Ba₃Lu₂Se₅Te (001) in P4/mmm was studied in ML-r2SCAN, where its ionisation energy equals 5.48 eV. MoNiO₆Ti (001) in P2₁/c was studied in ML-r2SCAN+U, where its ionisation energy equals 7.83 eV. Within ML-r2SCAN+rVV10, BiCa₃Sb (110) in Pm3̄m is found to have an ionisation energy of 2.52 eV. Ba₂BiI (011̄5) in R3̄m was studied in ML-r2SCAN, where its ionisation energy equals 3.41 eV. Within ML-r2SCAN+rVV10, the (11-1) surface of C10H10Cl2N2 in P-1 is found to have an ionisation energy of 5.88 eV. LiO₃PdRb (101̄) in P2₁/m was studied in ML-r2SCAN+rVV10, where its ionisation energy equals 3.25 eV. BiGaS (100) in C2/m was studied in ML-r2SCAN+rVV10, where its ionisation energy equals 4.89 eV. Within ML-r2SCAN, Ag₂CuGe₃P₆Te₂ (110) in I4̄3m is found to have an ionisation energy of 5.18 eV. Within ML-r2SCAN, the (001) surface of SrZnS2 in P21/c is found to have an ionisation energy of 5.12 eV. B₃NaSe₅ (310) in Pna2₁ was studied in ML-r2SCAN+rVV10, where its ionisation energy equals 5.21 eV. ordered Sn₀.₂Ge₀.₈Se (112̄0) in R3m was studied in ML-r2SCAN+rVV10, where its ionisation energy equals 4.83 eV. In₂O₄Zn (010) in Cm was studied in ML-r2SCAN, where its ionisation energy equals 5.93 eV.